Surrogate-model predictions

Scandium on the hafnium site neighboring zirconium on the silicon site in hafnon (hafnium silicate) was studied in ML-predicted HSE06 (remark: shallow levels aren't counted), where its (+/0) thermodynamic transition level above the valence band edge equals 0.25 eV. Carbon on the silicon site neighboring yttrium on the silicon site in alpha-quartz silica was studied in estimated HSE06 (remark: shallow levels aren't counted), where its (0/-) thermodynamic transition level above the valence band edge equals 2.38 eV.